ML estimates for real and hypothetical materials (not first-principles results):

Calculations on Ru(0001)/NiAl(110), lattice match 2 with ML-r²SCAN+rVV10 (remark: this method failed a lab check) yield an interfacial work of separation of 4.43 J/m^2.
Calculations on Fm-3m Ir(111) on Imma Zn2SnO4(001) [spinel (100)] with ML-r²SCAN+rVV10 (remark: this method failed a lab check) yield an interfacial work of separation of 1.74 J/m^2.
Calculations on AuSn(10-11)/InBr(010) with ML-r²SCAN+rVV10 (remark: this method failed a lab check) yield an interfacial work of separation of 0.61 J/m^2.
With ML-r²SCAN+rVV10, we obtain for Zn₂PN₃(100)/GaSb(110) (remark: this method failed a lab check) an interfacial work of separation of 0.60 J/m^2.
With ML-r²SCAN+rVV10, we obtain for PrCd(110)/NaO(10-10) (remark: this method failed a lab check) an interfacial work of separation of 3.29 J/m^2.
With ML-r²SCAN+rVV10, we obtain for V₂GaC(0001)/Ga₂S₃(010) (remark: this method failed a lab check) an interfacial work of separation of 2.80 J/m^2.
With ML-r²SCAN+rVV10, we obtain for CoSi(100)/HfMo₂(111) (remark: this method failed a lab check) an interfacial work of separation of 4.73 J/m^2.
Calculations on Ag(111)/YZn(100) with ML-r²SCAN+rVV10 (remark: this method failed a lab check) yield an interfacial work of separation of 2.38 J/m^2.
With ML-r²SCAN+rVV10, we obtain for RbSmSe₂(11-20)/Ir(111) (remark: this method failed a lab check) an interfacial work of separation of 1.60 J/m^2.
With ML-r²SCAN+rVV10, we obtain for NbGa₃(001)/NbBO₄(110), lattice match 2 (remark: this method failed a lab check) an interfacial work of separation of 1.37 J/m^2.
Calculations on Ag(110)/HfMo₂(111), lattice match 4 with ML-r²SCAN+rVV10 (remark: this method failed a lab check) yield an interfacial work of separation of 3.30 J/m^2.
Calculations on TaN(10-10) [P-62m]/Te(10-10) with ML-r²SCAN+rVV10 (remark: this method failed a lab check) yield an interfacial work of separation of 2.38 J/m^2.
Calculations on P6/mmm LaGa2(10-12) on P63/mmc MoSe2(0001) with ML-r²SCAN+rVV10 (remark: this method failed a lab check) yield an interfacial work of separation of 0.99 J/m^2.
Calculations on Pm-3m HfRu(110) on Pm-3n V3Si(111) with ML-r²SCAN+rVV10 (remark: this method failed a lab check) yield an interfacial work of separation of 4.34 J/m^2.
With ML-r²SCAN+rVV10, we obtain for AlGaAs₂(001) [zincblende (100)]/4H SiC(11-20) (remark: this method failed a lab check) an interfacial work of separation of 1.84 J/m^2.
With ML-r²SCAN+rVV10, we obtain for Ni₂B(101)/SnWO₄(100) (remark: this method failed a lab check) an interfacial work of separation of 1.35 J/m^2.